# Values estimated by a neural network for known or invented materials (not calculations)

1. melt-quenched amorphous silicon zirconium aluminum oxide (Zr/(Si+Zr+Al) = 0.45, Al/(Si+Zr+Al) = 0.1): ML-DFT (r2SCAN) (remark: a learned potential made the glass) static dielectric constant 10.4
2. melt-quenched amorphous tin indium silicon oxide (In/(Sn+In+Si) = 0.24, Si/(Sn+In+Si) = 0.21): ML-DFT (r2SCAN) (remark: a learned potential made the glass) static dielectric constant 12.6
3. melt-quenched amorphous Se-S-As (45 at.% S and 9 at.% As, balance Se): ML-DFT (r2SCAN) (remark: a learned potential made the glass) static dielectric constant 6.70
4. melt-quenched amorphous niobium silicon titanium oxide (Si/(Nb+Si+Ti) = 0.23, Ti/(Nb+Si+Ti) = 0.08): ML-DFT (r2SCAN) (remark: a learned potential made the glass) static dielectric constant 16.5
5. amorphous Si58H25Zr8N9 at 2.032 g/cm³: ML-DFT (r2SCAN) (remark: a learned potential made the glass) static dielectric constant 13.2
6. melt-quenched amorphous SiHfBON (29.1 at.% Si, 6.9 at.% Hf, 2.3 at.% B, 33.9 at.% O and 27.7 at.% N): ML-DFT (r2SCAN) (remark: a learned potential made the glass) static dielectric constant 8.0
7. melt-quenched amorphous IGTO (Sn:In:Ga = 46:44:10): ML-DFT (r2SCAN) (remark: a learned potential made the glass) static dielectric constant 15.1
8. amorphous Si69Mg31 oxide: ML-DFT (r2SCAN) (remark: a learned potential made the glass) static dielectric constant 5.58
9. melt-quenched amorphous Se-As-Si-Ge (25 at.% As, 12 at.% Si and 5 at.% Ge, balance Se): ML-DFT (r2SCAN) (remark: a learned potential made the glass) static dielectric constant 8.5
10. melt-quenched amorphous S-Ge-As (13 at.% Ge and 11 at.% As, balance S): ML-DFT (r2SCAN) (remark: a learned potential made the glass) static dielectric constant 5.96
11. amorphous Hf53Ti35Zr12 oxynitride with 41% N: ML-DFT (r2SCAN) (remark: a learned potential made the glass) static dielectric constant 27.8
12. melt-quenched amorphous zinc zirconium silicon oxide (Zr/(Zn+Zr+Si) = 0.31, Si/(Zn+Zr+Si) = 0.15): ML-DFT (r2SCAN) (remark: a learned potential made the glass) static dielectric constant 15.0